Estimates, from a fitted model

# ML-estimated Debye temperature θ_D [K]; ML-estimated coefficient of thermal expansion [10⁻⁶/K]; ML-estimated thermal conductivity [W/(m K)]
Sm3Fe5O12 | 500, 8.2, 4.81
Ta2Mn3Cu9As7 | 261, 14.2, 3.19
Sr4Si5S14 | 302, 13.6, 1.34
PdCl | 171, 24.6, 5.7
Fe0.95Mn0.05Pt | 311, 11.2, 55
W3Ge | 411, 6.0, 32.8
Mn2.15Ir5Fe0.12Gd1.88 | 241, 8.9, 11.2
P4/mnc Zr2Re3Ge5 | 368, 8.6, 6.0
Gd2Tc2S7 | 316, 11.0, 1.95
BaMn2 | 184, 17.3, 2.17
Zn3AgRu4O12 | 465, 7.4, 4.22
Sr2CuTe0.49W0.51O6 | 393, 11.0, 2.13
Ce12Dy2In6O5 | 220, 13.0, 5.5
Cmme Al2FeRh | 524, 11.4, 29.0
SiRuCl | 436, 11.5, 8.0
BaFe4NiO8 | 441, 9.6, 3.81
Ni3CoC2 | 442, 10.9, 17.4
Ag2CdF4 | 191, 18.6, 1.06
Co2OSi4 | 544, 9.6, 23.9
Ca3(Si3Fe4)2 | 462, 13.1, 5.3
SrCu2GeO4 | 347, 11.9, 1.97
Al3B2Pt4 | 309, 10.0, 20.9
As0.61Sc0.39Co2 | 367, 13.2, 7.7
CePr2 | 140, 8.9, 8.0
Ti4Ta2Se | 317, 8.9, 4.20
TbY2SiC | 373, 8.7, 9.9
La2B3 | 413, 6.8, 20.0
CeAl2Pt2 | 213, 11.5, 16.7
RbCrAs2O7 | 380, 11.5, 2.77
YCuSSe | 263, 11.1, 1.66
Mg2Mo | 379, 14.4, 18.8
CuTe0.1W0.9O4 | 377, 9.0, 3.68